Neural-network predictions for known or invented materials (not first-principles results):

GeTcO4 (R3m), (10-14) surface / ML-r2SCAN meta-GGA / ionisation energy: 6.3 eV
Chevrel-phase Mo₃S₄(10-11) surface / ML-r2SCAN meta-GGA / carbon adsorption energy calculated with the r²SCAN functional: 3.6 eV
monoclinic Cu₃ZnV₃TiO₁₆ (P2₁) / ML-r2SCAN and HSE06 / ε_∞: 5.2
orthorhombic RuLa₂Si(010) surface (Pnma) / ML-r2SCAN meta-GGA / surface energy: 0.9 J m⁻²